Ca3In7Ir6Au [Fm-3m, No. 225] by ML-r2SCAN => vibrational contribution to the free energy at 298 K -49 meV/atom
PrB2O4Cl [P-1, No. 2] by ML-r2SCAN => vibrational contribution to the free energy at 298 K 74 meV/atom
TiV7In8O24 [P3c1, No. 158] by ML-r2SCAN+U => vibrational contribution to the free energy at 298 K 38 meV/atom
VSb [I41md] by ML-r2SCAN => vibrational contribution to the free energy at 298 K -16 meV/atom
Ge4TeSe3 [R3m] by ML-r2SCAN+rVV10 => vibrational contribution to the free energy at 298 K -51 meV/atom
LiZr3Rh2N [R-3m, No. 166] by ML-r2SCAN => vibrational contribution to the free energy at 298 K -2 meV/atom
SmAl3(LaO3)4 [C2/c, No. 15] by ML-r2SCAN => vibrational contribution to the free energy at 298 K 37 meV/atom
Mg3Zr2Zn9S16 [Pmn21] by ML-r2SCAN => vibrational contribution to the free energy at 298 K -5 meV/atom
Cu4Be3(PO4)3Br [P-43n, No. 218] by ML-r2SCAN => vibrational contribution to the free energy at 298 K 64 meV/atom
Rh2Ge3S3 [R-3, No. 148] by ML-r2SCAN => vibrational contribution to the free energy at 298 K 6 meV/atom
CuMg2InSe4 [I-42m, No. 121] by ML-r2SCAN => vibrational contribution to the free energy at 298 K -30 meV/atom
Ag2CdSnTe2Se2 [Fmm2, No. 42] by ML-r2SCAN+rVV10 => vibrational contribution to the free energy at 298 K -67 meV/atom
Ca2CrSbO6 [P21/c] by ML-r2SCAN+U => vibrational contribution to the free energy at 298 K 44 meV/atom
Zn3(BO3)As [P63/mmc, No. 194] by ML-r2SCAN => vibrational contribution to the free energy at 298 K 35 meV/atom
Ag11Te6SeS3 [Pnma, No. 62] by ML-r2SCAN => vibrational contribution to the free energy at 298 K -66 meV/atom
Ca3Mg5F16 [P2/c, No. 13] by ML-r2SCAN+rVV10 => vibrational contribution to the free energy at 298 K 27 meV/atom
In4TeSe5 [I4/m, No. 87] by ML-r2SCAN => vibrational contribution to the free energy at 298 K -55 meV/atom
Cs3LaSe3 [P213, No. 198] by ML-r2SCAN+rVV10 => vibrational contribution to the free energy at 298 K -83 meV/atom
BeSe [P-3, No. 147] by ML-r2SCAN => vibrational contribution to the free energy at 298 K 25 meV/atom
Ac2Mn3AlCo4O14 [P-1] by ML-r2SCAN+U => vibrational contribution to the free energy at 298 K 37 meV/atom
Ba2ScIrO6 [Fm-3m, No. 225] by ML-r2SCAN => vibrational contribution to the free energy at 298 K 23 meV/atom
Er2(CN2)S2 [C2/m, No. 12] by ML-r2SCAN => vibrational contribution to the free energy at 298 K 37 meV/atom
CoNd2O4 [P42/m] by ML-r2SCAN+U => vibrational contribution to the free energy at 298 K 19 meV/atom
K3YAs2 [C2/c, No. 15] by ML-r2SCAN+rVV10 => vibrational contribution to the free energy at 298 K -54 meV/atom
GeS2 [P63mc, No. 186] by ML-r2SCAN+rVV10 => vibrational contribution to the free energy at 298 K 4 meV/atom
Sc2SiS4 [Fd-3m, No. 227] by ML-r2SCAN => vibrational contribution to the free energy at 298 K 5 meV/atom
Cs2Sc2O(PO4)2 [P-1, No. 2] by ML-r2SCAN => vibrational contribution to the free energy at 298 K 43 meV/atom
VSiF6 [R-3, No. 148] by ML-r2SCAN+U => vibrational contribution to the free energy at 298 K 46 meV/atom
Na4Be3(PO4)3I [P-43n, No. 218] by ML-r2SCAN => vibrational contribution to the free energy at 298 K 65 meV/atom
Ac3Ta2Sb6 [I4/mmm] by ML-r2SCAN => vibrational contribution to the free energy at 298 K -61 meV/atom
SrAlGe2H6F3 [P63/mmc, No. 194] by ML-r2SCAN => vibrational contribution to the free energy at 298 K 100 meV/atom
ZnNbF6 [R-3] by ML-r2SCAN => vibrational contribution to the free energy at 298 K 7 meV/atom